{"formula": "Mo3Pd2C", "sg": "P4132", "xc": "ML-r2SCAN meta-GGA", "interband ε2 (3 eV)": 21.4}
{"formula": "C11H13Cl2N3OCo", "sg": "P-1", "xc": "ML-r²SCAN with spin–orbit coupling", "conduction spin splitting coefficient α [eV Å]": 0.0000}